# Surrogate-model predictions for materials that may not exist (not first-principles results)

formula  space group  method  predicted band gap [eV]
Os$_{2}$Ir$_{5}$Al$_{8}$  Cmmm  ML-hybrid DFT (HSE06)  0.00
NaTc3P2  C2/m  ML-hybrid DFT (HSE06)  0.00
BiO(NO$_{3}$)  Ibca  ML-hybrid DFT (HSE06)  3.91
Cu$_{3}$Ti$_{4}$O$_{12}$  Im$\bar{3}$  ML-hybrid DFT (HSE06)  0.00
InSiO$_{3}$  P$\bar{3}$1m  ML-DD-r²SCANH with spin-orbit coupling  5.47
KCuPuSe$_{3}$  Cmcm  ML-GW (G₀W₀@r²SCAN)  0.89
Na$_{3}$TaO$_{4}$  P2/c  ML-DD-RSH-CAM with spin-orbit coupling  8.19
Cs$_{2}$Li$_{4}$LaYCl$_{12}$  Pnma  ML-hybrid DFT (HSE06)  6.20
Ca$_{2}$CdAs$_{2}$  R3m  ML-hybrid DFT (HSE06)  1.33
K$_{2}$CuO$_{2}$  Immm  ML-hybrid DFT (HSE06)  3.08
Ba3PO2N2F  C2/c  ML-DD-RSH-CAM with spin-orbit coupling  5.28
TiZnPb$_{2}$O$_{5}$  Pnma  ML-hybrid DFT (HSE06)  3.18
Na$_{4}$CoO$_{3}$  Cc  ML-hybrid DFT (HSE06)  2.72
H$_{13}$C$_{19}$N$_{4}$O$_{2}$F$_{3}$  P2/c  ML-hybrid DFT (HSE06)  3.21
Ni$_{3}$V$_{18}$O$_{6}$N$_{20}$  P$\bar{6}$  ML-hybrid DFT (HSE06)  0.00
Cr4ZnS8  C2/m  ML-hybrid DFT (HSE06)  0.00
OsGeO$_{4}$  P$\bar{4}$m2  ML-DD-r²SCANH with spin-orbit coupling  1.55
InB$_{3}$S$_{6}$  C2  ML-G0W0 with spin-orbit coupling  3.16
Be$_{4}$Zn$_{2}$P$_{6}$O$_{21}$  P4/nmm  ML-hybrid DFT (HSE06)  6.94
Mg$_{5}$CdO$_{6}$  C2/m  ML-DD-RSH-CAM  6.34
GdLu7Ni4Se2O14  P-1  ML-hybrid DFT (HSE06)  2.64
HfInCo$_{5}$NiAgPt$_{4}$  Cmmm  ML-hybrid DFT (HSE06)  0.00
BaCaAsI  R3m  ML-hybrid DFT (HSE06)  2.01
Mg$_{3}$Ni$_{3}$Te$_{2}$O$_{12}$  Pc  ML-hybrid DFT (HSE06)  3.68